Machine-learning estimates, not calculations

[surrogate r²SCAN+rVV10] Pa-3 PdAs2(110) on Fm-3m MgO(100) (remark: this method failed a lab check: work of separation): separation work = 0.44 J m-2
[surrogate r²SCAN+rVV10] orthorhombic ZrTe5 (010) with a cubic AuZn (111) overlayer: separation work = 0.58 J m-2
[surrogate r²SCAN+rVV10] rhombohedral RbNdSe2 (10-11) with a tetragonal CdSiAs2 (110) overlayer: separation work = 0.35 J m-2
[surrogate r²SCAN+rVV10] hexagonal Hf (10-11) with a hexagonal Co (10-10) overlayer: separation work = 4.43 J m-2
[surrogate r²SCAN+rVV10] Pnna BiTaO4(010) on R-3c AlF3(0001): separation work = 0.54 J m-2
[surrogate r²SCAN+rVV10] tetragonal TlInSe2 (211) with a cubic CdS (110) overlayer: separation work = 0.46 J m-2
[surrogate r²SCAN+rVV10] Pm-3m K3OI(100) on I-4 Cu2ZnGeTe4(001): separation work = 1.3 J m-2
[surrogate r²SCAN+rVV10] L12 NbRh3 (100) with a C15 NdPt2 (111) overlayer: separation work = 3.99 J m-2